amorphous Ga82Al11Ca7 oxide
functional: ML-r²SCAN
remark: a learned potential made the glass
ε(0): 11.0